Estimates, from a fitted model

# ML-estimated band gap [electron volts]; ML-estimated hardness [gigapascals]
Hf$_3$CdF$_{14}$: 8.1 3.4
CsHoSe$_4$Si: 2.7 2.0
Ba3Ta2Se8.96P0.04: 1.6 1.9
I-4 Ag1.4Cu0.6ZnSiTe4: 1.4 2.3
Al$_{0.49}$Ga$_{0.51}$As: 2.0 6.2
Cr$_2$Zr$_{0.9}$Hf$_{0.1}$O$_8$: 2.2 4.7
Cmcm AgCsSe4Y2: 1.9 1.9
PrTaO$_4$: 4.4 6.8
P$_3$H$_6$PdBr$_2$N$_7$: 2.2 3.0
Si$_{0.98}$Sn$_{0.02}$: 1.0 9
Pb$_{0.02}$Sn$_{0.98}$O$_2$: 3.7 12
GaP$_{0.59}$Sb$_{0.41}$: 1.5 6.8
Ag$_2$CdGeTe$_4$: 0.73 1.5
K$_3$GaS$_3$: 3.5 1.0
K2Ga2Ti3O10: 3.5 7.5
Cu$_{1.8}$S$_{0.75}$Se$_{0.25}$: 1.8 1.1